Compound  Space group  Theory  ion-clamped dielectric constant
Sr₅Pd₄Pt₆S₁₅  C2, no. 5  ML-r2SCAN  9.4